ML-r2SCAN predicts that Sc3SiN (Cmcm) has a shear modulus of 84 GPa.
ML-r2SCAN gives AcNi2Sn2 intermetallic (#70) a shear modulus of 29.1 GPa.
ML-r2SCAN gives yttrium copper oxide (YCuO3) (#7) a shear modulus of 62 GPa.
ML-r2SCAN gives Pd4AgZn15 (P4/mmm) a shear modulus of 38.3 GPa.
ML-r2SCAN predicts that K2MoO3(SiO3) (#1) has a shear modulus of 14.9 GPa.
ML-r2SCAN gives Tl6ScGe2Se14 (#156) a shear modulus of 8.9 GPa.
ML-r2SCAN+U gives Ni2As5O16 (#5) a shear modulus of 44.5 GPa.
ML-r2SCAN gives ScTi8NiS16 (P-3m1) a shear modulus of 45.3 GPa.
ML-r2SCAN predicts that Ta2Al5Ni2Au5 intermetallic (#123) has a shear modulus of 54 GPa.
ML-r2SCAN+rVV10 gives P2Te3 (#8) a shear modulus of 12.5 GPa.
ML-r2SCAN+rVV10 predicts that KCaPaAg2Cl9 (#11) has a shear modulus of 8.6 GPa.
ML-r2SCAN predicts that TmGaIn intermetallic (#139) has a shear modulus of 43.3 GPa.